Machine-learning estimates, not calculations

monoclinic HfO2, In at a Hf site next to interstitial Ni by ML-predicted HSE06 → binding energy (positive if they attract) (between neutral defects) 3.32 eV
silicon, interstitial Cr and one C atom in an interstitial position side by side by ML-estimated HSE06 → binding energy when E_F lies at mid-gap 1.64 eV
4H-SiC, Be on Si's site next to Zn on C's site by ML-estimated HSE06 → fixed-charge binding energy (q = +1) 3.01 eV